- Co4Be3Ge (P4/mmm): ML-DFT-r2SCAN bulk elastic modulus 214 GPa
- monoclinic LiCr<sub>2</sub>Re<sub>2</sub>F<sub>15</sub>(010) slab (C2/c), from the bulk band edges: ML-DFT-HSE06 IP 7.7 eV
- monoclinic CaFeTe<sub>2</sub>Se<sub>4</sub>O<sub>16</sub> (Cm): ML-r2SCAN+U and HSE06 low-frequency dielectric constant 11
- Ba2Ga2SiGe (P-6m2): ML-DFT-r2SCAN shear modulus G 40 GPa
- HfSiO<sub>4</sub>/crystalline Ti interface, interfacial oxygen 2 nm⁻²: ML-DFT-r2SCAN (remark: a learned potential made the glass; this method failed a lab check) effective work function (EWF) 3.9 eV
- amorphous Zn<sub>0.78</sub>Ta<sub>0.22</sub>O<sub>1.33</sub>: ML-r2SCAN+rVV10 (remark: a learned potential made the glass) density 6.5 g/cm^3
- amorphous Se<sub>0.6</sub>Te<sub>0.23</sub>In<sub>0.17</sub>: ML-r2SCAN with HSE06's shift (remark: a learned potential made the glass; this method failed a lab check) predicted optical band gap E<sub>g</sub> from the Tauc plot 0.9 eV
- monoclinic CuNiHfO<sub>4</sub> (Pc): ML-r2SCAN+U predicted E<sub>g</sub> 1.1 eV